crystal	space group	system	method	remark	acceptor ionization energy (-1/0) [eV]
NdOCl	P4/nmm	Se on Cl's site	ML-HSE06	further charges may be stable; 4f levels left out	2.06
NaCdP	P4/nmm, No. 129	Na(Cd)	ML-HSE06	further charges may be stable	0.01
Mg4ZnO5	C2/m	C on O's site	ML-r2SCAN with HSE06 band edges	further charges may be stable	3.11
Th2ZrO6	Immm, No. 71	Zr(i)	ML-HSE06	further charges may be stable	4.85
Tl2Sn2Sb2PbS8	P212121, No. 19	S(Sn)	ML-r2SCAN with HSE06 band edges	further charges may be stable	1.02
Ti2MnIrAs2	Pm, No. 6	v(Ti)	ML-HSE06	further charges may be stable	0.45
KAc3GeTe3	P21/m, No. 11	F(Te)	ML-r2SCAN+rVV10 with HSE06 band edges	further charges may be stable	0.85
NaBaP	P4/nmm, No. 129	Si(P)	ML-HSE06	further charges may be stable	0.86